| compound | symmetry | system | functional | remark | result |
|---|---|---|---|---|---|
| Ti₆O(0001)/SrSi₆N₈(100) interface, coincidence cell 2 | - | - | ML-r2SCAN+rVV10 | this method failed a lab check | work of separation 3.9 J/m² |
| Pt₅Rh₅V₂ | #12 | - | ML-r2SCAN meta-GGA | - | bulk modulus 270 GPa |
| BeHgSe₂ | #122 | Hg antisite on the Be site (Hg_{Be}) | ML-r2SCAN with HSE06 band edges | further charges may be stable | transition level above valence band (0/-1) 2.2 eV |
| O₇WZr₂ | #12 | - | ML-HSE06, on the structure from r2SCAN | - | electronic permittivity in HSE06 4.2 |
| (11-20)-oriented Ga₃NpRh₂ surface | #191 | - | ML-r2SCAN meta-GGA | - | surface energy 1.4 J/m² |
| ordered Cs₀.₇₅Na₀.₂₅Br | #65 | - | ML-r2SCAN+rVV10 | - | mean electron mass 0.4 electron masses |
| BeGeP2 | I-42d | Mg on Be's site, in the growth that favours it most | ML-r2SCAN with HSE06 band edges | further charges may be stable | formation energy with Fermi level in mid gap 0.8 eV |
| As₈La₇O₂₄ | #8 | - | ML-HSE06 hybrid DFT | - | predicted band gap 1.9 eV |
| NiAl(110)/AlGaN₂(010) [wurtzite (10-10)] interface | - | - | ML-r2SCAN+rVV10 with HSE06 band edges | this method failed a lab check | electron barrier 2.1 eV |
| Sr6LuSc2Sb3O18 | P1 | at 300 K | ML-r2SCAN meta-GGA | - | isotopically pure lattice thermal conductivity 2.4 W/(m K) |
| Al₂CaO₅Pd | #127 | - | ML-r2SCAN meta-GGA | without LO-TO splitting | top optical phonon 859 cm⁻¹ |
| Ba₃Se₉Ta₂ | #14 | Ta vacancy (V_{Ta}) | ML-DD-RSH-CAM | further charges may be stable | transition level above valence band (+1/0) 0.6 eV |